Values estimated by a neural network for known or invented materials (not first-principles results).

With ML-r2SCAN, we obtain for Cs3Ag2PbF9 (P-3m1) a formation enthalpy of -2.33 eV atom⁻¹.